rhombohedral Nb3Ta4MgSi3C (R3c) by ML-r²SCAN -> E_coh with spin-orbit coupling 6.5 eV atom⁻¹
rhombohedral Co3RhNi2 (R-3m) by ML-r²SCAN -> elastic tensor component C11 377 GPa
SrSn(001)/potassium trisulfide (010) interface, lattice match 3 by ML-r2SCAN+rVV10 -> potential step due to the interface dipole 0.7 eV
tetragonal Zn2PdTi (I4/mmm) by ML-r²SCAN -> elastic tensor component C44 81 GPa